Values estimated by a neural network (not simulated directly)

Calculations on amorphous Si-Y-O-N (cation ratio Si:Y = 86:14, N/(N+O) = 0.66) with ML-r2SCAN with HSE06's shift (remark: a learned potential made the glass; this method failed a lab check) yield a predicted Tauc optical gap of 4.58 eV.
With ML-HSE, we obtain for AgHgAsS4 (Pc) a high-frequency relative permittivity of 6.30.
With ML-r2SCAN+rVV10, we obtain for BiBa2 (I4/mmm, no. 139) a plasma frequency ωp of 1.61 eV.
Calculations on W2ScAgO8 (100) (P2/c, no. 13) with ML-r²SCAN yield an ionization potential (IP) of 5.55 eV.
Calculations on a-HfO2 with a MnNi metal gate with ML-r²SCAN (remark: a learned potential made the glass; this method failed a lab check) yield an effective work function of 4.20 eV.
Calculations on a dilute Y solute in Ir (Pm-3n) with ML-r²SCAN yield a solution enthalpy referenced to the pure solute element of -0.64 eV.
With ML-r2SCAN and r2SCAN+rVV10, we obtain for InScNd2O6 (P31m, no. 157) an εs of 18.0.
With ML-HSE, we obtain for amorphous Si–As–Se–S (23 at.% Si, 13 at.% As, 24 at.% Se and 40 at.% S) (remark: a learned potential made the glass) a predicted Eg (without band tails) of 3.05 eV.
Calculations on CI2 (Pnma, no. 62) with ML-r²SCAN yield an electronic dielectric permittivity εel (r2SCAN meta-GGA) of 4.39.
Calculations on Sc2SnO4 (Pnma) with ML-r2SCAN+rVV10 yield an effective mass of electrons of 0.90 m_e.
Calculations on cubic SrZrO3 (110) on a rhombohedral CaCO3 (10-14) substrate with ML-r2SCAN+rVV10 (remark: this method failed a lab check) yield an ideal work of separation of 1.39 J m-2.
Calculations on RaSi6ON8 (011) (Imm2, no. 44) (from the bulk band edges) with ML-r²SCAN yield an ionization potential (IP) of 5.30 eV.